Compound & Functional & Remark & Electron barrier height [eV] \\
\hline
monolayer WSSe (Se side down) on Sb(0001) & ML-r²SCAN+rVV10 with HSE06 band edges & this method failed a lab check & 0.78 \\
Pt (111)–single-layer phosphorene interface & ML-r²SCAN+rVV10 with HSE06 band edges & this method failed a lab check & 0.37 \\
Sb (0001)–single-layer PtS$_{2}$ interface & ML-r²SCAN+rVV10 with HSE06 band edges & this method failed a lab check & 0.45 \\
Cu$_{3}$Au (111)–single-layer MoSe$_{2}$ interface & ML-r²SCAN+rVV10 with HSE06 band edges & this method failed a lab check & 0.63 \\
monolayer WSe2 on NbN(100) & ML-r²SCAN+rVV10 with HSE06 band edges & this method failed a lab check & 0.32 \\
monolayer α-In2Se3 (octahedral In down) on PtTe2 & ML-r²SCAN+rVV10 with HSE06 band edges & this method failed a lab check & -0.41 \\
In (001)–single-layer ZrSe$_{2}$ interface & ML-r²SCAN+rVV10 with HSE06 band edges & this method failed a lab check & 0.24 \\
Rh (100)–single-layer GaS interface & ML-r²SCAN+rVV10 with HSE06 band edges & this method failed a lab check & 1.05 \\
Ti (11$\bar{2}$0)–single-layer MoSSe (S side down) interface & ML-r²SCAN+rVV10 with HSE06 band edges & this method failed a lab check & 1.09 \\
monolayer SnSe on Ga(010) & ML-r²SCAN+rVV10 with HSE06 band edges & this method failed a lab check & 0.71 \\
NiAl (110)–single-layer SnO interface & ML-r²SCAN+rVV10 with HSE06 band edges & this method failed a lab check & 1.41 \\
monolayer SnSe2 on ZrC(100) & ML-r²SCAN+rVV10 with HSE06 band edges & this method failed a lab check & 0.02 \\